Estimates, from a fitted model

# ML-estimated θ_D [kelvins]; ML-estimated thermal conductivity κ [W m⁻¹ K⁻¹]
BCuPO = 411 8.8
Nb0.66Mo0.34B2 = 817 66
La0.96Hf0.04 (P63/mmc) = 145 8.3
Au0.21Pd0.79Te2 = 204 12.9
CuTe$_{0.67}$Se$_{3.33}$Rh$_2$ = 194 2.14
sodium cadmium iodide (Na$_2$CdI$_4$) = 115 0.493
lanthanum zinc phosphide (LaZn$_3$P) = 318 8.7
Sb$_2$Bi$_2$Se$_3$S$_3$ = 179 0.67
strontium gallium aluminum germanide (SrGa$_{0.5}$Al$_{0.5}$Ge) = 281 11.9
Mo$_5$P$_{1.06}$B$_{1.94}$ = 497 25.0
Tb$_{0.9}$Yb$_{0.1}$ intermetallic = 153 5.3
Tb2Si5Pt3 (Ibam) = 339 10.7
copper strontium iron sulfide (CuSr$_2$FeS$_4$) = 284 1.84
TeCo$_{12}$O$_6$ = 352 6.6
Cs$_2$PdC$_4$N$_4$ = 149 1.56
Cr$_5$Ga intermetallic = 514 12.8